Machine-learning estimates, not calculations

low quartz (SiO2), V_Si-H_i pair by ML-predicted HSE06 (remark: shallow levels aren't counted) => thermodynamic -2/-3 level above the valence band 5.36 eV
polar orthorhombic HfO2, 1NN complex of the Hf vacancy with Y occupying one Hf site by ML-predicted HSE06 (remark: shallow levels aren't counted) => -3/-5 charge-state transition energy above the VBM 2.18 eV
β-Ga2O3, Y on Ga's site next to interstitial F by estimated HSE06 (remark: shallow levels aren't counted) => transition level above valence band (+1/0) 0.45 eV
orthorhombic Si2N2O, Na_Si-F_i complex by ML-predicted HSE06 (remark: shallow levels aren't counted) => +2/+1 level relative to the VBM 0.13 eV
4H-SiC [P63mc], Be substituting for Si paired with one Nb atom in place of a host C atom at nearest-neighbour distance by estimated HSE06 => binding energy in the neutral charge state 5.01 eV
monoclinic ZrO2, 1NN complex of the Ta-on-Zr substitution with the Cu interstitial by ML-HSE06 (remark: shallow levels aren't counted) => 0/-1 level, VBM-referenced 4.76 eV
ceria (CeO2) [Fm-3m], vacant O site directly beside Ta occupying one Ce site by ML-HSE06 => energy lowering upon pairing, Ta_Ce(0) + v_O(0) → Ta_Ce–v_O(0) 0.38 eV
Hf0.5Zr0.5O2 in hafnia's polar orthorhombic form, with Hf and Zr in alternate (001) planes, nearest-neighbour pair of Y substituting for Hf and Ba at a site normally held by Hf by ML-predicted HSE06 => binding energy of the +1 complex 0.28 eV
wurtzite GaN [P63mc], Mg_Ga-Y_Ga complex by ML-predicted HSE06 => complex binding energy with E_F at the valence band's top 0.08 eV
θ-Al2O3, nitrogen replacing an oxygen atom paired with interstitial chromium by ML-HSE06 (remark: shallow levels aren't counted) => thermodynamic charge transition level (+1/0) from the valence band 3.66 eV
diamond-cubic Ge [Fd-3m], substitutional S on the Ge site with Te occupying one Ge site as its nearest neighbour by ML-predicted HSE06 => fixed-charge binding energy (q = +2) 1.47 eV
SiGe, ordered as zinc blende (the real alloy is random), diffusing Co interstitials [0] by ML-predicted HSE06 => kinetic barrier to long-range diffusion 0.41 eV